At the ML-r²SCAN level, rhombohedral Zn7Zr(BO3)6 (space group R-3) shows a maximum ωLO(Γ) of 1400 cm⁻¹.
According to ML-r²SCAN, orthorhombic BaZnW2O7 (space group Ama2) has a maximum ωLO(Γ) of 855 cm⁻¹.